Values estimated by a neural network for possibly hypothetical materials (not simulated directly)

When Ag$_{2}$Ga$_{2}$TeS$_{3}$ (space group C2) is calculated with ML-r²SCAN, the mean lattice thermal conductivity with one isotope of each element at 300 K by the Boltzmann equation in r2SCAN is 0.7 W/(m K). When Zn2SeS (space group P-4m2) (at 300 K) is calculated with ML-r2SCAN+rVV10, the isotopically pure lattice thermal conductivity is 21 W/(m K).